SnIrLa₂ in P2₁/m by ML-r²SCAN -> reflectance (dip in reflectance) 40.1 %